Estimates from a network trained on simulations for materials that may not exist (not calculations)

formula, symmetry, method, predicted smallest direct gap [eV]
Cs1 F6 Na1 V1, P3̄1c, ML-HSE06, 3.31
Ce2 Li1 Rb3 S6, C2/m, ML-r2SCAN+rVV10, 1.52
C₁₀H₉BrN₂O₄, C2/c, ML-HSE06, 3.28
Be1 Cs3 Pa1 Pb2 S6 Te1, P1, ML-HSE06, 2.32
Cd1 I24 Mn4 Na8 Pb3, C2/m, ML-r2SCAN+U+rVV10, 2.68
Ge2 Mg1 P4 Sn2 Zn1, Pnna, ML-r2SCAN+rVV10, 0.64
Cd1 F6 Sn1, R3̄, ML-r2SCAN, 4.96
H1 Mn1 O5 P1, P1̄, ML-r2SCAN+U, 1.64
Ba5 Br6 Ge1 O4, C2/c, ML-HSE06, 5.58
Mg3Os2O7, Cc, ML-r2SCAN+U, 0.65
Ca1 Ge1 Li1 Mg1 N3, C2/m, ML-r2SCAN, 3.10
Ag6 Co1 Fe2 S6, I4/m, ML-r2SCAN+U, 0.78
NH4Cu(HSeO3)2I, P212121, ML-r2SCAN+U, 2.06
Ge1 Mg1 S8 Si1 Sr2 Zn1, P1̄, ML-r2SCAN+rVV10, 2.89
Co3 Fe2 Mn1 O18 Zn12, P6₃/mmc, ML-r2SCAN+U, 1.27
Be4CoFeO6, Cm, ML-r2SCAN+U, 1.94